These calculated values have been blurred a little, so none is exact

Task: estimate the approximate r2SCAN result for F_i^-1 in 3C-SiC (remark: At the lowest form or the saddle a carrier is only weakly bound, and spreads over much of the supercell; At the highest saddle the closed shell isn't the lowest electronic state).
Answer: kinetic barrier to long-range diffusion (in all three dimensions) 3.21 eV